Predictions of a model fitted to DFT for possibly hypothetical materials (not simulated directly)

ML-r²SCAN run on InGeSe in Pcca, no. 54 finished: CBM effective mass = 0.099 m_0
ML-r2SCAN, without spin-orbit coupling, over all directions run on AlZn2LiS4 in Pmn21, no. 31 finished: CBM effective mass = 0.28 m_0
ML-r²SCAN run on CuLi2Br2F2 in Cmce, no. 64 finished: CBM effective mass = 8.8 m_0
ML-r2SCAN+rVV10 run on C8H15AlN4O8As2 in P-1, no. 2 finished: CBM effective mass = 7.2 m_0
ML-r2SCAN+rVV10 run on N2Ag2Te3S in C2, no. 5 finished: CBM effective mass = 0.40 m_0
ML-r2SCAN+rVV10 run on Ca2K2SbAs in P4mm, no. 99 finished: CBM effective mass = 0.34 m_0
ML-r²SCAN run on lanthanum lutetium oxide (LaLuO3) in Cm, no. 8 finished: CBM effective mass = 0.83 m_0
ML-r2SCAN+rVV10 run on VTlNa2Se4 in Fmm2, no. 42 finished: CBM effective mass = 1.81 m_0
ML-r²SCAN run on KRbTeO3 in P-3m1, no. 164 finished: CBM effective mass = 1.35 m_0
ML-r²SCAN run on SnRh2Na2Se6 in C2/m, no. 12 finished: CBM effective mass = 0.88 m_0
ML-r2SCAN+rVV10 run on Sn3Ca9Si4O16I8 in P1, no. 1 finished: CBM effective mass = 1.58 m_0
ML-r²SCAN run on PuAg2Sr2S5 in C2/m, no. 12 finished: CBM effective mass = 11.0 m_0
ML-r2SCAN+rVV10 run on ThCs2Br6 in Fm-3m, no. 225 finished: CBM effective mass = 8.6 m_0
ML-r²SCAN run on SnPaNbO6 in P-31c finished: CBM effective mass = 5.0 m_0
ML-r2SCAN+U run on SnV2GeP2O10 in C2/c, no. 15 finished: CBM effective mass = 2.09 m_0
ML-r2SCAN+U run on CrTlLi2F8 in Cmmm, no. 65 finished: CBM effective mass = 1.04 m_0
ML-r²SCAN run on Ga3TlNa6Fr6F24 in Pm, no. 6 finished: CBM effective mass = 1.19 m_0
ML-r²SCAN run on RaMn2N2 in I4/mmm finished: CBM effective mass = 0.53 m_0
ML-r²SCAN run on Ti3Si7O20 in Cmmm, no. 65 finished: CBM effective mass = 7.8 m_0
ML-r2SCAN+rVV10 run on RbAsCl4 in P21/c, no. 14 finished: CBM effective mass = 1.95 m_0
ML-r2SCAN+rVV10 run on Cu4Al4Y2Rb4Se11 in P2, no. 3 finished: CBM effective mass = 0.52 m_0
ML-r²SCAN run on Lu2K2GeSO6 in C2/m, no. 12 finished: CBM effective mass = 0.84 m_0
ML-r²SCAN run on BaMgO2 in R-3m finished: CBM effective mass = 0.63 m_0
ML-HSE06 with spin-orbit coupling where it matters, over all directions run on AgNi4Cu3Se6 in P2, no. 3 finished: CBM effective mass = 0.85 m_0
ML-r²SCAN run on PdLa2SiO6 in I213, no. 199 finished: CBM effective mass = 6.0 m_0
ML-r²SCAN run on NaTlSe2O8 in Pmn21, no. 31 finished: CBM effective mass = 0.54 m_0
ML-r2SCAN+rVV10 run on Mn3Li4K2S6 in Fddd, no. 70 finished: CBM effective mass = 3.1 m_0
ML-r2SCAN+rVV10 run on Cd2U2Mg2SrTe9 in P212121, no. 19 finished: CBM effective mass = 6.1 m_0
ML-r²SCAN run on LuPbF5 in C2/c, no. 15 finished: CBM effective mass = 0.93 m_0
ML-r²SCAN run on Na3HoSi2O7 in P63/m finished: CBM effective mass = 0.52 m_0
ML-r2SCAN+rVV10 run on K2Rb2Al15HgBi3P14 in P1 finished: CBM effective mass = 0.40 m_0
ML-r2SCAN+rVV10 run on C20H22O6 in C2, no. 5 finished: CBM effective mass = 6.3 m_0